Estimated by a model fitted to DFT

tetragonal Nb4N5(100) grown on bcc Li(100)
functional: ML-r²SCAN+rVV10
W_sep: 2.59 J/m^2

hexagonal Ru2B3(10-12) grown on orthorhombic RuB2(001)
functional: ML-r²SCAN+rVV10
W_sep: 4.92 J/m^2

P3121 BaZnO2(10-12) on Ibam SiSe2(010)
functional: ML-r²SCAN+rVV10
W_sep: 0.38 J/m^2

P42/mnm TiO2(101) on P63mc BeO(0001)B
functional: ML-r²SCAN+rVV10
W_sep: 1.42 J/m^2

fcc Au(100) grown on pyrochlore Bi2Ir2O7(100)
functional: ML-r²SCAN+rVV10
W_sep: 1.15 J/m^2

P6/mmm SrPd5(11-21) on I4/mcm Mo5Si3(101)
functional: ML-r²SCAN+rVV10
W_sep: 3.99 J/m^2

tetragonal Hf2Si(001) grown on rutile RuO2(100)
functional: ML-r²SCAN+rVV10
W_sep: 5.6 J/m^2

P63/mmc PdTe(10-10) on I-42d ZnGeAs2(101)
functional: ML-r²SCAN+rVV10
remark: this method failed a lab check: work of separation
W_sep: 0.53 J/m^2